Predictions of a model fitted to DFT for real and hypothetical materials (not simulated directly).

[ML-r2SCAN meta-GGA] MgSbAu2 in No. 225: Young's modulus = 35.3 GPa
[ML-r2SCAN+rVV10] beryllium rhenium bromide Be2ReBr6 in No. 34: Young's modulus = 20.8 GPa
[ML-r2SCAN meta-GGA] zirconium tin oxide Zr3Sn5O16 in No. 65: Young's modulus = 257 GPa
[ML-r2SCAN+rVV10] HgCdSe2 in F-43m: Young's modulus = 36.5 GPa